Estimated by a model fitted to DFT

We ran estimated r2SCAN+rVV10 on TaO2(100) on top of Y3Ge4(001) and found that its ideal work of separation (W_sep) is 1.16 J m-2.

We ran estimated r2SCAN+rVV10 on Mg(0001) on top of Ba3As2O8(0001) (remark: this method failed a lab check: work of separation) and found that its ideal work of separation (W_sep) is 0.35 J m-2.

We ran estimated r2SCAN+rVV10 on the Ca(001)–Na2O(111) interface (remark: this method failed a lab check: a work of adhesion's change between two substrates) and found that its separation work is 0.42 J m-2.

When Ta(110) on top of Er2O2Se(0001) is calculated with estimated r2SCAN+rVV10 (remark: this method failed a lab check: work of separation), the ideal work of separation (W_sep) is 2.25 J m-2.

We ran estimated r2SCAN+rVV10 on Os(0001) on Si-ended CoSi(111) (FeSi structure) (remark: this method has passed no lab check, and failed one on pairs that react) and found that its separation work is 4.23 J m-2.

When FePt(001) on top of Pt2Si(112) is calculated with estimated r2SCAN+rVV10, the ideal work of separation (W_sep) is 4 J m-2.

We ran estimated r2SCAN+rVV10 on MoC(10-10) on top of GaSb(100) (remark: this method failed a lab check: work of separation) and found that its ideal work of separation (W_sep) is 1.77 J m-2.

We ran estimated r2SCAN+rVV10 on Pnma SrCaGe(001) on P212121 ZnO2H2(010) and found that its ideal work of separation (W_sep) is 1.93 J m-2.

We ran estimated r2SCAN+rVV10 on TiSi2(021) (Cmcm) on top of KBr(110) (remark: this method failed a lab check: work of separation) and found that its ideal work of separation (W_sep) is 0.3 J m-2.

We ran estimated r2SCAN+rVV10 on the Rh(111)–tungsten carbide-type TaN(10−10) interface (remark: this method has passed no lab check, and failed one on pairs that react) and found that its separation work is 2.84 J m-2.

We ran estimated r2SCAN+rVV10 on BiTi8O7(010) on top of Mo(111) and found that its ideal work of separation (W_sep) is 2.78 J m-2.

We ran estimated r2SCAN+rVV10 on Sb2AsS2(20-1) on top of SrH2(100) and found that its ideal work of separation (W_sep) is 0.46 J m-2.

When P63/mmc Pr(0001) on P-3m1 Sb2Te(0001) is calculated with estimated r2SCAN+rVV10, the ideal work of separation (W_sep) is 1.84 J m-2.

When the Rh(111)–NaF(110) interface is calculated with estimated r2SCAN+rVV10 (remark: this method failed a lab check: a work of adhesion's change between two substrates), the separation work is 0.61 J m-2.

We ran estimated r2SCAN+rVV10 on Be(0001) on top of Pt2B(0001) and found that its ideal work of separation (W_sep) is 4.03 J m-2.

When TaN(10-10) (P-6m2) on top of cubic CsPbBr3(110) is calculated with estimated r2SCAN+rVV10 (remark: this method failed a lab check: work of separation), the ideal work of separation (W_sep) is 0.4 J m-2.

We ran estimated r2SCAN+rVV10 on HgPo(100) on top of Hf2Ge(101) and found that its ideal work of separation (W_sep) is 1.96 J m-2.

When TaO2(100) on top of AlTaO4(010) is calculated with estimated r2SCAN+rVV10 (remark: this method failed a lab check: work of separation), the ideal work of separation (W_sep) is 1.69 J m-2.

When SrCN2(01-12) on top of tetragonal BaTiO3(110) is calculated with estimated r2SCAN+rVV10, the ideal work of separation (W_sep) is 1.32 J m-2.

We ran estimated r2SCAN+rVV10 on TiO2(100) (P4_2/mnm) on top of LaOBr(001) and found that its ideal work of separation (W_sep) is 0.22 J m-2.

When MoC(10-10) on top of BaMoO3(100) is calculated with estimated r2SCAN+rVV10, the ideal work of separation (W_sep) is 3.25 J m-2.

We ran estimated r2SCAN+rVV10 on Hf2Ge(211) on top of LaMg(100) and found that its ideal work of separation (W_sep) is 2.36 J m-2.

When V2MoO8(010) on top of Rb2S(110) is calculated with estimated r2SCAN+rVV10, the ideal work of separation (W_sep) is 0.77 J m-2.

When Al3Sc(111) on NiGe(111) (MnP structure) is calculated with estimated r2SCAN+rVV10 (remark: this method has passed no lab check, and failed one on pairs that react), the separation work is 2.36 J m-2.

When LiC(101) on top of CaZn2P2(10-11) is calculated with estimated r2SCAN+rVV10, the ideal work of separation (W_sep) is 0.86 J m-2.

We ran estimated r2SCAN+rVV10 on Ti3SiC2(10-12) on top of Mo(110) and found that its ideal work of separation (W_sep) is 4.62 J m-2.

When Pt(100) on top of Ni3C(10-14) is calculated with estimated r2SCAN+rVV10, the ideal work of separation (W_sep) is 4.39 J m-2.

We ran estimated r2SCAN+rVV10 on BaNbO3(111) on top of NbC(100) and found that its ideal work of separation (W_sep) is 2.13 J m-2.

When Im-3m W(110) on Fd-3m Ge(111) is calculated with estimated r2SCAN+rVV10 (remark: this method failed a lab check: work of separation), the ideal work of separation (W_sep) is 3.13 J m-2.

When LaSeF(0001) on top of WS2(0001) is calculated with estimated r2SCAN+rVV10, the ideal work of separation (W_sep) is 0.23 J m-2.

We ran estimated r2SCAN+rVV10 on P63/mmc AlTi4N3(0001) on P4bm Ba2TiSi2O8(110) (remark: this method failed a lab check: work of separation) and found that its ideal work of separation (W_sep) is 2.24 J m-2.

We ran estimated r2SCAN+rVV10 on CuCl(100) on top of Sb2S3(100) and found that its ideal work of separation (W_sep) is 0.45 J m-2.